Machine-learning estimates, not calculations

We ran surrogate r²SCAN+rVV10 on YRh$_2$(100) on a TbMg(100) substrate and found that its ideal work of separation (W$_{sep}$) is 3.6 J/m^2.

We ran surrogate r²SCAN+rVV10 on the interface between Ru(0001) and rhenium trioxide-type ReO$_3$(110) (remark: this method has passed no lab check, and failed one on pairs that react) and found that its separation work is 1.3 J/m^2.

We ran surrogate r²SCAN+rVV10 on BaZnO$_2$(01$\bar{1}$2) on a cubic GeTe(100) substrate and found that its ideal work of separation (W$_{sep}$) is 1.2 J/m^2.

We ran surrogate r²SCAN+rVV10 on Pm-3m YB6(111) on P6222 TaGe2(0001) and found that its ideal work of separation (W$_{sep}$) is 2.4 J/m^2.